Properties predicted by machine learning for materials that may not exist (not first-principles results):

(10-10) TiSr2O4 surface [P-62m, no. 189] / ML-r²SCAN / ionization potential (IP) 4.85 eV
(10-14) calcite-type NiCO3 surface / ML-r2SCAN+rVV10 / ionization potential (IP) 6.77 eV
paracelsian (Al2BaSi2O8), (111) surface plane / ML-r²SCAN / ionization potential (IP) 6.37 eV
(110) GaLuMgO4 surface [Imma, no. 74] / ML-r2SCAN+U / ionization potential (IP) 5.72 eV